InP₁₋ₓSbₓ (x = 0.1875)/In₀.₈₁₂₅Ga₀.₁₈₇₅As₀.₃₁₂₅P₀.₆₈₇₅ interface, pseudomorphic on In₀.₆₂₅Al₀.₃₇₅As(001); ML-HSE06+SOC (remark: this method failed a lab check); electron barrier from the first layer into the second -0.04 eV
MgSe/Hg₀.₃₇₅Cd₀.₆₂₅S₀.₆₈₇₅Te₀.₃₁₂₅ interface, pseudomorphic on InP(001); ML-HSE06+SOC (remark: this method failed a lab check); electron barrier from the first layer into the second -1.51 eV
Zn0.4375Mg0.5625S0.6875Te0.3125/In0.3125Al0.375Ga0.3125As on In0.375Al0.625As(001); ML-HSE06+SOC (remark: this method failed a lab check); electron barrier from the first layer into the second -0.43 eV
GaAs/Al0.25Ga0.75As0.25Sb0.75 on CdSe(001); ML-HSE06+SOC (remark: this method failed a lab check); electron barrier from the first layer into the second 0.64 eV
In₀.₉₃₇₅Ga₀.₀₆₂₅As₀.₂₅P₀.₇₅/AlAs interface, pseudomorphic on In₀.₃₇₅Ga₀.₆₂₅P(001); ML-HSE06+SOC (remark: this method failed a lab check); electron barrier from the first layer into the second 0.33 eV
ZnTe/In₀.₂₅Al₀.₇₅As₀.₁₈₇₅Sb₀.₈₁₂₅ interface, pseudomorphic on GaAs₀.₁₂₅Sb₀.₈₇₅(110); ML-HSE06+SOC (remark: this method failed a lab check); electron barrier from the first layer into the second -0.27 eV
AlₓGa₁₋ₓAs (x = 0.0625)/In₀.₄₃₇₅Al₀.₀₆₂₅Ga₀.₅P interface, pseudomorphic on InP(001); ML-HSE06+SOC (remark: this method failed a lab check); electron barrier from the first layer into the second 0.31 eV
InAs₁₋ₓPₓ (x = 0.375)/InSb interface, pseudomorphic on In₀.₇₅Al₀.₂₅As(001); ML-HSE06+SOC (remark: this method failed a lab check); electron barrier from the first layer into the second 0.51 eV
AlₓGa₁₋ₓAs (x = 0.9375)/In₀.₉₃₇₅Ga₀.₀₆₂₅As₀.₈₇₅P₀.₁₂₅ interface, pseudomorphic on GaAs(001); ML-HSE06+SOC (remark: this method failed a lab check); electron barrier from the first layer into the second -0.71 eV
AlSb/GaAs interface, pseudomorphic on Ge(110); ML-HSE06+SOC (remark: this method failed a lab check); electron barrier from the first layer into the second 0.24 eV
AlₓGa₁₋ₓAs (x = 0.4375)/GaAs interface, pseudomorphic on GaAs₀.₆₂₅P₀.₃₇₅(110); ML-HSE06+SOC (remark: this method failed a lab check); electron barrier from the first layer into the second -0.14 eV
Hg0.6875Cd0.3125S0.0625Se0.9375/MgS0.4375Te0.5625 on CdSe0.6875Te0.3125(001); ML-HSE06+SOC (remark: this method failed a lab check); electron barrier from the first layer into the second 1.72 eV